Machine-learning estimates, not calculations

formula, functional, remark, ideal work of separation [J/m^2]
α2-Ti3Al (10-10) with a hexagonal WN (10-10) overlayer, surrogate r²SCAN+rVV10, -, 3.7
cubic TlBr (100) with an α-Pt2Si (100) overlayer, surrogate r²SCAN+rVV10, this method failed a lab check: work of separation, 0.6
cubic Ba2MgWO6 (100) with a tetragonal AlInP2 (100) [zincblende (110)] overlayer, surrogate r²SCAN+rVV10, -, 1.1
β-PbF2 (110) with a tetragonal MgF2 (110) overlayer, surrogate r²SCAN+rVV10, -, 0.5
NiAl(110) on Ta3N5(110) (pseudobrookite structure), surrogate r²SCAN+rVV10, this method failed its lab check, 1.3
Ir (111)/Zr-ended SrZrO3 (101) stack, surrogate r²SCAN+rVV10, this method failed a lab check: a work of adhesion's change between two substrates, 1.5
P-6m2 ZrTe(10-11) on Cmcm SrSn(010), surrogate r²SCAN+rVV10, -, 1.4
Pm-3m ScPt3(111) on Cmc21 Zn2PN3(100), surrogate r²SCAN+rVV10, this method failed a lab check: work of separation, 1.9
orthorhombic CaZrO3 (100) with a hexagonal Hf5Si3 (10-10) overlayer, surrogate r²SCAN+rVV10, this method failed a lab check: work of separation, 2.5
tetragonal TaO2 (100) with a tetragonal InBi (001) overlayer, surrogate r²SCAN+rVV10, -, 0.7
orthorhombic NiSi (001) with a γ′-Cu3Al (021) overlayer, surrogate r²SCAN+rVV10, -, 2.8
half-Heusler YNiSb (110) with an orthorhombic Pd3S (001) overlayer, surrogate r²SCAN+rVV10, this method failed a lab check: work of separation, 2.7
tetragonal FePd (101) with a hexagonal Pr (0001) overlayer, surrogate r²SCAN+rVV10, -, 2.9
rhombohedral Bi2Te2Se (0001) with an orthorhombic Ag3Sn (001) overlayer, surrogate r²SCAN+rVV10, this method failed a lab check: work of separation, 0.4
tetragonal MnPd (001) with a cubic ThN (100) overlayer, surrogate r²SCAN+rVV10, -, 2.5
trigonal Ti6O (0001) with a C40 NbGe2 (0001) overlayer, surrogate r²SCAN+rVV10, -, 4.7